# Learned estimates of DFT results for materials that may not exist

With ML-r²SCAN, we obtain for monoclinic MnPo7O16 [C2] (remark: without LO-TO splitting) a highest optical phonon frequency at Γ of 723 1/cm.
Calculations on KRbSc2P4S14 [C2/c] with ML-r2SCAN+rVV10 (remark: without LO-TO splitting) yield a highest optical phonon frequency at Γ of 635 1/cm.
With ML-r²SCAN, we obtain for YbVSnMoO7 [I41/a] (remark: without LO-TO splitting) a highest optical phonon frequency at Γ of 770 1/cm.
With ML-r2SCAN+rVV10, we obtain for triclinic Zn2Ge3SbAs3P [P-1] (remark: without LO-TO splitting) a highest optical phonon frequency at Γ of 351 1/cm.
Calculations on hexagonal CdTiMo3O12 [P6_3/m] with ML-r²SCAN (remark: without LO-TO splitting) yield a highest optical phonon frequency at Γ of 1022 1/cm.
With ML-r²SCAN, we obtain for monoclinic SrCa(O2)2 [C2] (remark: without LO-TO splitting) a highest optical phonon frequency at Γ of 887 1/cm.
With ML-r²SCAN, we obtain for BaMo2O4(VO4)2 [P21/c] (remark: without LO-TO splitting) a highest optical phonon frequency at Γ of 1030 1/cm.
With ML-r2SCAN+rVV10, we obtain for PdSO3 [C2/m] (remark: without LO-TO splitting) a highest optical phonon frequency at Γ of 1085 1/cm.
With ML-r2SCAN+U+rVV10, we obtain for trigonal OsVBr6 [P-31m] (remark: without LO-TO splitting) a highest optical phonon frequency at Γ of 266 1/cm.
With ML-r2SCAN+rVV10, we obtain for orthorhombic Ge3Te3PtSe4 [Pmm2] (remark: without LO-TO splitting) a highest optical phonon frequency at Γ of 273 1/cm.
With ML-r²SCAN, we obtain for monoclinic bichromate of potash [C2/m] (remark: without LO-TO splitting) a highest optical phonon frequency at Γ of 1032 1/cm.
With ML-r2SCANh, we obtain for TlInS2 [I4cm] (remark: without LO-TO splitting) a highest optical phonon frequency at Γ of 330 1/cm.
Calculations on monoclinic Tl2SnF4 [P2_1/m] with ML-r²SCAN (remark: without LO-TO splitting) yield a highest optical phonon frequency at Γ of 417 1/cm.
Calculations on cubic SrCa4(PS4)3F [P2_13] with ML-r²SCAN (remark: without LO-TO splitting) yield a highest optical phonon frequency at Γ of 593 1/cm.
Calculations on Ni2SiO5 [C2/m] with ML-r2SCAN+U (remark: without LO-TO splitting) yield a highest optical phonon frequency at Γ of 1055 1/cm.
Calculations on monoclinic AgSb2H4C2N2Cl2 [Cc] with ML-r2SCAN+rVV10 (remark: without LO-TO splitting) yield a highest optical phonon frequency at Γ of 3472 1/cm.
With ML-r²SCAN, we obtain for hexagonal BiBe2P2 [P6_3/mmc] (remark: without LO-TO splitting) a highest optical phonon frequency at Γ of 553 1/cm.
With ML-r²SCAN, we obtain for monoclinic BaZnSb2O5 [P2_1/c] (remark: without LO-TO splitting) a highest optical phonon frequency at Γ of 739 1/cm.
Calculations on monoclinic Ti5CrC6 [C2/m] with ML-r²SCAN (remark: without LO-TO splitting) yield a highest optical phonon frequency at Γ of 734 1/cm.
Calculations on monoclinic Li4Fe3Pt(PO4)4 [Pm] with ML-r2SCAN+U (remark: without LO-TO splitting) yield a highest optical phonon frequency at Γ of 1164 1/cm.
With ML-r²SCAN, we obtain for triclinic Ra4Sr2Lu2Hf5TiO21 [P-1] (remark: without LO-TO splitting) a highest optical phonon frequency at Γ of 801 1/cm.
Calculations on tetragonal dicalcium ruthenate [I4/mmm] with ML-r²SCAN (remark: without LO-TO splitting) yield a highest optical phonon frequency at Γ of 690 1/cm.
Calculations on Cr2Te4O11 [P21] with ML-HSE (remark: without LO-TO splitting) yield a highest optical phonon frequency at Γ of 847 1/cm.
Calculations on hexagonal ZnCaO2 [P6_3mc] with ML-r2SCANh (remark: without LO-TO splitting) yield a highest optical phonon frequency at Γ of 608 1/cm.
Calculations on orthorhombic CuNiF5 [Immm] with ML-r2SCAN+U (remark: without LO-TO splitting) yield a highest optical phonon frequency at Γ of 616 1/cm.
With ML-r2SCAN+U, we obtain for triclinic Si4O7 [P1] (remark: without LO-TO splitting) a highest optical phonon frequency at Γ of 1204 1/cm.
Calculations on KSeH [P21/m] with ML-r2SCAN+rVV10 (remark: without LO-TO splitting) yield a highest optical phonon frequency at Γ of 2395 1/cm.
With ML-r²SCAN, we obtain for monoclinic Ag2Ba2PaS5 [C2/m] (remark: without LO-TO splitting) a highest optical phonon frequency at Γ of 307 1/cm.
Calculations on orthorhombic NaOsHN4·H2O [Pmma] with ML-r2SCAN+rVV10 (remark: without LO-TO splitting) yield a highest optical phonon frequency at Γ of 3690 1/cm.
With ML-HSE, we obtain for trigonal Sr6Ni5O15 [P321] (remark: without LO-TO splitting) a highest optical phonon frequency at Γ of 704 1/cm.
Calculations on monoclinic BaSrW2O2N4 [Pc] with ML-r2SCANh (remark: without LO-TO splitting) yield a highest optical phonon frequency at Γ of 1054 1/cm.
With ML-r²SCAN, we obtain for cubic Ti3Ni4As4 [P-43m] (remark: without LO-TO splitting) a highest optical phonon frequency at Γ of 311 1/cm.